Surrogate-model predictions

- monoclinic Ga<sub>2</sub>O<sub>3</sub>, arsenic at the gallium position complexed with sodium at an interstitial site: ML-predicted HSE06 E<sub>bind</sub> for As<sub>Ga</sub>[0] + Na<sub>i</sub>[+] ⇌ (As<sub>Ga</sub>–Na<sub>i</sub>)[+] (energy released on pairing) 0.18 eV
- monoclinic ZrO<sub>2</sub> (space group P2<sub>1</sub>/c), barium at the zirconium position complexed with hafnium at the zirconium position: estimated HSE06 E<sub>bind</sub> for Ba<sub>Zr</sub>[0] + Hf<sub>Zr</sub>[0] ⇌ (Ba<sub>Zr</sub>–Hf<sub>Zr</sub>)[0] (energy released on pairing) 0.04 eV